Values estimated by a neural network (not first-principles results):

[ML-r²SCAN+rVV10] Mg3AgBiSCl9 (Pnma), at 300 K: lattice thermal conductivity in 100 nm grains = 0.78 W/(m K)
[ML-DFT-r2SCAN] Sr3As6PtO20 (P-1): mean longitudinal polar phonon = 43.7 meV